Estimates for ideal, clean interfaces

Formula	Functional	Remark	W_sep [J m-2]
IrO2 (100) with an AuSn4 (010) overlayer	ML-estimated r2SCAN+rVV10	-	1.99
Si (100) with a Bi2Se3O10 (100) overlayer	ML-estimated r2SCAN+rVV10	-	2.46
Ra (110) with a HfW2 (110) overlayer	ML-estimated r2SCAN+rVV10	-	1.99
Sr (111)/wurtzite-type GaN (11−20) stack	ML-estimated r2SCAN+rVV10	this method failed its lab check	1.7
Pm-3m HoTl(110) on Cmc21 Zn2PN3(100)	ML-estimated r2SCAN+rVV10	this method failed a lab check: work of separation	1.94
Ibam Ti6Ge5(010) on P4/mmm MnPt(001)	ML-estimated r2SCAN+rVV10	-	3.45
ZrSi2 (021) with a Li (110) overlayer	ML-estimated r2SCAN+rVV10	-	1.98
Si3Ge (112) [diamond structure (110)] with a Rb2Se (110) overlayer	ML-estimated r2SCAN+rVV10	-	0.87